At the ML-r2SCAN meta-GGA level, Ta3Rh4Cr2 [P-3m1] shows a DOS(EF) of 0.63 per eV per atom.
According to ML-r2SCAN meta-GGA, cubic IrV₆As [No. 200] has a total magnon bandwidth W_mag of 64 meV.